Values estimated by a neural network for known or invented materials (not calculations)

| Compound | Functional | Remark | Young's modulus [GPa] |
|---|---|---|---|
| amorphous Ge55As10Se35 | ML-r2SCAN+rVV10 | a learned potential made the glass | 42 |
| amorphous Ti-Zr-B alloy (33 at.% Zr and 15 at.% B, balance Ti) | ML-r²SCAN | a learned potential made the glass; the modulus is about 15% above a fully relaxed glass's | 92 |
| amorphous Ta-Ag-Sb alloy (34 at.% Ag and 21 at.% Sb, balance Ta) | ML-r2SCAN+rVV10 | a learned potential made the glass | 82 |
| amorphous Ge31Te28S24Se17 | ML-r2SCAN+rVV10 | a learned potential made the glass | 19 |
| amorphous Al78Ni22 oxide | ML-r2SCAN+rVV10 | a learned potential made the glass | 152 |
| amorphous hafnium silicon bismuth oxide (Hf₀.₆Si₀.₂₇Bi₀.₁₃O₁.₉₃₅) | ML-r2SCAN+rVV10 | a learned potential made the glass | 104 |
| amorphous germanium zinc indium gallium oxide (Ge₀.₄Zn₀.₃₂In₀.₂₁Ga₀.₀₇O₁.₅₄) | ML-r2SCAN+rVV10 | a learned potential made the glass | 87 |
| amorphous niobium titanium oxide (Nb₀.₇Ti₀.₃O₂.₃₅) | ML-r2SCAN+rVV10 | a learned potential made the glass | 79 |